Estimated by a model fitted to DFT

| Compound | Symmetry | Case | Method | Remark | Result |
|---|---|---|---|---|---|
| zinc-blende InP | - | Ta at an In site paired with a W atom occupying an In site | ML-estimated HSE06 | shallow levels aren't counted | +1/0 level, VBM-referenced 1.26 eV |
| A-La2O3 | - | I in place of one O atom paired with Y in place of one La atom | ML-predicted HSE06 | shallow levels aren't counted | transition level below conduction band (+1/-1) 0.65 eV |
| bulk hexagonal BN | - | one Li atom in place of a host B atom directly beside Mg on the B sublattice | ML-HSE06 | - | charge-conserving binding energy for Li_B(-2) + Mg_B(-1) → Li_B–Mg_B(-3) -1.4 eV |
| bixbyite Sc2O3 | - | V_Sc-V_Sc pair | ML-estimated HSE06 | - | binding energy associated with v_Sc(-3) + v_Sc(-3) → v_Sc–v_Sc(-6) -1.78 eV |
| beta-Si3N4 | - | Al_Si-Cr_i complex | surrogate HSE06 | - | stabilization energy of the pair in Al_Si(-1) + Cr_i(+2) → Al_Si–Cr_i(+1) 1.65 eV |
| α-Al2O3 | - | substitutional N on the O site directly beside substitutional Ga on the Al site | ML-estimated HSE06 | - | neutral-state association energy 0.15 eV |
| 4H-SiC | - | nearest-neighbour pair of an interstitial Be atom and one Cu atom in an interstitial position | surrogate HSE06 | shallow levels aren't counted | transition level above valence band (+1/-1) 2.72 eV |
| silicon | - | substitutional gold on the silicon sublattice next to interstitial cobalt | ML-HSE06 | shallow levels aren't counted | +1/0 ionization level above the VBM 0.3 eV |
| bixbyite In2O3 | - | nearest-neighbour configuration of the O interstitial and Li at an interstitial site | ML-estimated HSE06 | - | binding energy of the -1 complex 1.27 eV |
| HfO2 | P21/c | Hf-site Re with an adjacent Hf vacancy carrying total charge -1, monoclinic | estimated HSE06 | - | migration energy 3.44 eV |
| β-Ga2O3 | C2/m | complex of Ta occupying one Ga site and a single Ta atom replacing Ga at nearest-neighbour separation | ML-estimated HSE06 | shallow levels aren't counted | (+3/+2) level measured from the valence band maximum 2.73 eV |
| Au | - | Cu on the Au site paired with a Au vacancy, fcc | ML-r2SCAN | - | migration barrier 0.48 eV |